# Neural-network predictions for real and hypothetical materials

Calculations on the (10-12) surface of Sc5Si3B (space group P63/mcm) with ML-r2SCAN yield a vacuum work function of 3.54 eV.
Calculations on CrPTe (space group P213) with ML-HSE06 with spin-orbit coupling where it matters, averaged at 300 K, over all directions yield a HSE06 mean hole effective mass mh* of 0.36 mₑ.
With ML-HSE06, we obtain for interstitial H in Zn2Ti3O8 (space group P4332) (remark: further charges may be stable) a transition level ε(+1/0) measured from the VBM of 3.98 eV.
Calculations on a solid solution of oxygen in tungsten at a temperature of 800 K with ML-r2SCAN yield a ΔG_seg at grain boundaries of -3.13 eV.
Calculations on a (0001)-oriented BaYGaTe4 surface (space group P-3) (from the bulk band edges) with ML-HSE06 yield an E_vac − E_VBM of 3.94 eV.
With ML-r2SCAN, we obtain for Al2H3F3 (space group P1) an incompressibility of 54 GPa.
With ML-RPBE, we obtain for a (221)-oriented Gd15Os5Pt12 surface (space group P-43m) a RPBE-calculated oxygen adsorption energy ΔE_O* of -2.06 eV.
With ML-r2SCAN, we obtain for Ba2Mg16Zn (space group R3m) a free-carrier plasma frequency of 3.01 eV.
Calculations on amorphous In44Ga26W18Zn12 oxide with ML-r2SCAN (remark: a learned potential made the glass) yield a dielectric constant κ (static) of 14.6.
With ML-r2SCAN+rVV10 with HSE06 band edges, we obtain for N on Te's site in MgTe (space group P63mc) (in the growth that favours it most) (remark: further charges may be stable) a formation energy with the Fermi level at midgap of 1.36 eV.
With ML-r2SCAN with HSE06's shift, we obtain for glassy 77.6TiO2–11.2Ta2O5–6.5Nb2O5–4.7ZrO2 (mol%) (remark: a learned potential made the glass; this method failed a lab check) an estimated Tauc gap of 4.11 eV.
Calculations on a (001)-oriented Sc3SnTe2 surface (space group Immm) with an ML model of the study of adsorption in HSE06 (starting from r2SCAN's structures) yield a ΔE_H* (HSE06) of 0.17 eV.
Calculations on Ta vacancy in YTaO4 (space group Pbcm) with ML-r2SCAN with HSE06 band edges (remark: further charges may be stable) yield a transition level ε(0/-1) measured from the VBM of 1.75 eV.
With ML-HSE06 with spin–orbit coupling, we obtain for the InxGa1−xAs (x = 0.25)–InxGa1−xP (x = 0.25) heterointerface on a (001) GaAs substrate (remark: this method failed a lab check) a CBO (second layer − the first layer) of 0.49 eV.
Calculations on the (210) surface of Cd2Si3O8 (space group P4332) (from the bulk band edges) with ML-r2SCAN yield an E_vac − E_VBM of 7.36 eV.
Calculations on K(Ba) in Ba2TeSe (space group I-42d) (growth conditions most conducive to defect formation) with ML-r2SCAN+rVV10 with HSE06 band edges (remark: further charges may be stable) yield a formation energy with the Fermi level at midgap of 0.11 eV.